These calculated values have been blurred a little, so none is exact

At the approximate HSE06 level, the Zn-on-Ga substitution and Fe on the Ga sublattice side by side in beta-Ga2O3 in C2/m shows a pair binding energy at total charge -1 of 0 eV. At the approximate HSE06 level, Si occupying one C site and the C vacancy side by side in 4H-SiC in P63mc (remark: Si_C–v_C can rearrange into a lower defect) shows a complex binding energy, Si_C(0) + v_C(+2) → Si_C–v_C(+2) of 0.65 eV.